These calculated values have been blurred a little, so none is exact.

Within the approximate r²SCAN with HSE06 band edges approximation, the barrier height ΦBp for the NbIr3/6H-SiC (000-1) metal-semiconductor junction (remark: this method failed its lab check) takes the value 2.2 eV.
Approximate r2SCAN meta-GGA puts the pair binding energy (positive means attraction) for (O_C–O_i)[2+] from O_C[2+] + O_i[0] for an O substitutional on C neighboring an O interstitial in 4H-SiC (P63mc) at 1.20 eV.
Applied to the junction between InGaN (6.25% In) and In0.25Al0.5Ga0.25N, (10−10) orientation, at the in-plane lattice constant of ZnO, approximate HSE06 + SOC gives the conduction-band edge of In0.25Al0.5Ga0.25N above that of In0.0625Ga0.9375N as about -0.06 eV.
The approximate r2SCAN meta-GGA number for the metastable (4+/3+) transition level above the valence band of a C substitutional on N neighboring a Zn substitutional on Ga in α-GaN is about 0.64 eV.
For the (1+/0) donor level above the valence band of a F substitutional on O neighboring a Mg substitutional on Sc in cubic Sc2O3, approximate r2SCAN meta-GGA yields -0.61 eV.
Q: What is the approximate HSE06 + SOC conduction-band edge of GaP0.125Sb0.875 above that of In0.5625Ga0.4375P0.5Sb0.5 for the junction between In0.5625Ga0.4375P0.5Sb0.5 and GaPSb (87.5% Sb), (001) orientation, at the in-plane lattice constant of InAs? A: 0.1 eV.
This section concerns a C substitutional on As neighboring a Sn substitutional on In in CuAu-I ordered InGaAs2 (an ordered alloy), whose lowest energy found relative to the nearest-neighbour configuration for defects 4.91 Å apart in charge state 0 in approximate r2SCAN meta-GGA is 0.18 eV.
Our approximate r2SCAN meta-GGA estimate of the barrier to long-range migration in three dimensions for Ru migration by the interstitial mechanism in In2O3 (Ia-3, bixbyite, charge +2) (remark: At the highest saddle the closed shell isn't the lowest electronic state; If the spin changes on the way, to 2 unpaired electrons, the barrier in r2SCAN could be as low as 2.16 eV) is about 2.6 eV.
Our approximate r2SCAN meta-GGA estimate of the (1+/0) donor level above the valence band for a Cl substitutional on O neighboring a Nb substitutional on Zr in monoclinic ZrO2 (P21/c) is 3.5 eV.
The approximate HSE06 hybrid DFT prediction for the (1+/0) donor level above the valence band of Al on Ge's site next to N on O's site in α-quartz GeO2 (P3121) is 2.19 eV.
System: Sc on Hf's site next to Sc on Hf's site in HfO2 (Pca21); functional: approximate HSE06 hybrid DFT; pair binding energy (positive means attraction) for neutral defects: 1.26 eV.
